ML-r2SCAN+rVV10 with HSE06 band edges predicts that F on the S site in Cu$_{2}$ZnGeTe$_{3}$S [#8] (at the defect's most favorable μ limit) (remark: further charges may be stable) has a charge-state -1 formation energy (E$_{F}$ at the VB maximum) of 1.83 eV.
ML-r2SCAN with HSE06 band edges gives Mg on the Cu site in CuGaSeS [#24] (at the defect's most favorable μ limit) (remark: further charges may be stable) a charge-state -1 formation energy (E$_{F}$ at the VB maximum) of 3.57 eV.
ML-r2SCAN with HSE06 band edges gives Ga vacancy in Ga27As26P [P1] (in the growth that favours it most) (remark: further charges may be stable) a charge-state -1 formation energy (E$_{F}$ at the VB maximum) of 3.35 eV.
ML-r2SCAN with HSE06 band edges predicts that interstitial H in GeO2 [Fm-3m] (in the growth that favours it most) (remark: further charges may be stable) has a charge-state -1 formation energy (E$_{F}$ at the VB maximum) of 6.38 eV.
ML-r2SCAN+rVV10 with HSE06 band edges predicts that Fe on Mg's site in MgCdTe2 [Cm] (in the growth that favours it most) (remark: further charges may be stable) has a charge-state -1 formation energy (E$_{F}$ at the VB maximum) of 2.56 eV.
ML-r2SCAN+rVV10 with HSE06 band edges predicts that As on S's site in Cd3Se2S [Cc] (in the growth that favours it most) (remark: further charges may be stable) has a charge-state -1 formation energy (E$_{F}$ at the VB maximum) of 1.90 eV.
ML-r2SCAN with HSE06 band edges predicts that Sn on the In site in ε-diindium trisulfide (at the defect's most favorable μ limit) (remark: further charges may be stable) has a charge-state -1 formation energy (E$_{F}$ at the VB maximum) of 2.28 eV.
ML-r2SCAN with HSE06 band edges predicts that a F interstitial in Cs$_{2}$RbYF$_{6}$ [#225] (at the defect's most favorable μ limit) (remark: further charges may be stable) has a charge-state -1 formation energy (E$_{F}$ at the VB maximum) of 3.86 eV.
ML-r2SCAN with HSE06 band edges gives the H interstitial in Ga$_{2}$AlN$_{3}$ [#44] (at the defect's most favorable μ limit) (remark: further charges may be stable) a charge-state -1 formation energy (E$_{F}$ at the VB maximum) of 5.89 eV.
ML-r2SCAN with HSE06 band edges predicts that a missing La atom in LaSb$_{3}$O$_{9}$ [#62] (at the defect's most favorable μ limit) (remark: further charges may be stable) has a charge-state -1 formation energy (E$_{F}$ at the VB maximum) of 8.12 eV.
ML-r2SCAN with HSE06 band edges gives Ti on the Si site in H$_{2}$SiCO [#62] (at the defect's most favorable μ limit) (remark: further charges may be stable) a charge-state -1 formation energy (E$_{F}$ at the VB maximum) of 6.61 eV.
ML-r2SCAN with HSE06 band edges gives N on the O site in Ba$_{2}$ZnO$_{3}$ [#15] (at the defect's most favorable μ limit) (remark: further charges may be stable) a charge-state -1 formation energy (E$_{F}$ at the VB maximum) of 4.28 eV.
ML-r2SCAN with HSE06 band edges gives O vacancy in BaSr2GaO4F [I4/mcm] (in the growth that favours it most) (remark: further charges may be stable) a charge-state -1 formation energy (E$_{F}$ at the VB maximum) of 6.68 eV.
ML-r2SCAN+rVV10 with HSE06 band edges predicts that F on the S site in CdZn$_{4}$Te$_{4}$S [#44] (at the defect's most favorable μ limit) (remark: further charges may be stable) has a charge-state -1 formation energy (E$_{F}$ at the VB maximum) of 2.46 eV.
ML-r2SCAN with HSE06 band edges predicts that Y on the Sr site in Sr$_{3}$B$_{2}$S$_{6}$ [#15] (at the defect's most favorable μ limit) (remark: further charges may be stable) has a charge-state -1 formation energy (E$_{F}$ at the VB maximum) of 4.64 eV.
ML-r2SCAN with HSE06 band edges gives interstitial H in Ag2GeS3 [Cmc21] (in the growth that favours it most) (remark: further charges may be stable) a charge-state -1 formation energy (E$_{F}$ at the VB maximum) of 2.61 eV.